ML estimates:

lead titanium oxide (Pb5Ti5O14) (#1) / ML-DFT-r2SCAN / CBM effective mass: 2.23 m₀
rubidium lutetium tantalum chloride (RbLuTa6Cl18) (#163) / ML-DFT-r2SCAN / CBM effective mass: 11.6 m₀
thallium barium oxide (Tl2Ba2O3) (#15) / ML-DFT-r2SCAN / CBM effective mass: 0.59 m₀
molybdenum tin oxide (MoSnO4) (#14) / ML-r²SCAN+U / CBM effective mass: 1.73 m₀
ordered Cs0.5Li1.5Ba7Te2As7 (#5) / ML-r²SCAN+rVV10 / CBM effective mass: 0.89 m₀
lead tungsten oxide (PbWO4) (#88) / ML-DFT-r2SCAN / CBM effective mass: 1.55 m₀
B12H8Cu2N4 (#15) / ML-r²SCAN+rVV10 / CBM effective mass: 1.65 m₀
AgTiVO5 (Cc) / ML-DFT-r2SCAN / CBM effective mass: 1.85 m₀
CrInF3 (R3) / ML-DFT-r2SCAN / CBM effective mass: 1.01 m₀
Hg2InGaF6 (R-3) / ML-DFT-r2SCAN / CBM effective mass: 0.39 m₀
ordered Mg0.5Cd0.5S (#31) / ML-r²SCAN+rVV10 / CBM effective mass: 0.241 m₀
Na2ZrCl6 (R-3) / ML-r²SCAN+rVV10 / CBM effective mass: 5.6 m₀